Machine-learning estimates, not calculations

{"formula": "Im-3m V(110) on R-3m MgAl2Se4(0001)", "xc": "surrogate r²SCAN+rVV10", "remark": "this method failed a lab check: work of separation", "work of separation W_sep [J/m2]": 0.89}
{"formula": "hexagonal Ru₇B₃(10-10)/tetragonal dicobalt boride (211) interface", "xc": "surrogate r²SCAN+rVV10", "work of separation W_sep [J/m2]": 4.69}
{"formula": "antifluorite dirhodium phosphide (100)/half-Heusler ZrCoBi(100) interface", "xc": "surrogate r²SCAN+rVV10", "remark": "this method failed a lab check: work of separation", "work of separation W_sep [J/m2]": 3.67}
{"formula": "hexagonal boron nitride (0001)/cubic gallium phosphide (111)B interface", "xc": "surrogate r²SCAN+rVV10", "work of separation W_sep [J/m2]": 0.35}
{"formula": "orthorhombic Zr₃AlN(001)/trigonal palladium thiophosphate (0001) interface", "xc": "surrogate r²SCAN+rVV10", "remark": "this method failed a lab check: work of separation", "work of separation W_sep [J/m2]": 2.57}
{"formula": "cubic boron phosphide (110)/monoclinic hafnium triselenide (001) interface", "xc": "surrogate r²SCAN+rVV10", "work of separation W_sep [J/m2]": 0.24}
{"formula": "calcium molybdate (112)–bismuth(0001) interface", "xc": "surrogate r²SCAN+rVV10", "remark": "this method failed a lab check: a work of adhesion's change between two substrates", "work of separation W_sep [J/m2]": 0.32}
{"formula": "orthorhombic platinum silicide (101)/hexagonal cadmium sulfide (10-10) interface", "xc": "surrogate r²SCAN+rVV10", "remark": "this method failed a lab check: work of separation", "work of separation W_sep [J/m2]": 1.1}
{"formula": "CrB-type nickel monoboride (111)/hexagonal LaCu₂(0001) interface", "xc": "surrogate r²SCAN+rVV10", "work of separation W_sep [J/m2]": 2.86}
{"formula": "P63/mmc Mg(10-10) on P6/mmm CoSn(20-21)", "xc": "surrogate r²SCAN+rVV10", "work of separation W_sep [J/m2]": 1.84}
{"formula": "orthorhombic YGe(001)/cubic hafnium dodecaboride (100) interface", "xc": "surrogate r²SCAN+rVV10", "work of separation W_sep [J/m2]": 2.66}
{"formula": "Pm-3n W(100) on Pbca HfO2(010)", "xc": "surrogate r²SCAN+rVV10", "remark": "this method failed a lab check: work of separation", "work of separation W_sep [J/m2]": 2.91}